Output of a DFT surrogate for known or invented materials.

* Ir2Mn(ThO4)2·6H2O (space group P21/c): ML-r2SCAN+U+rVV10 predicted band-gap energy 2.33 eV